According to ML-r²SCAN+rVV10, a-ZrO2–Ga2O3 (91.3 mol% ZrO2, 8.7 mol% Ga2O3) (remark: a learned potential made the glass) has a formation energy of -3.43 eV per atom.
At the ML-hybrid DFT (HSE06) level, La4TeAs4S15 (space group C2/c) shows an estimated band-gap energy of 2.31 eV.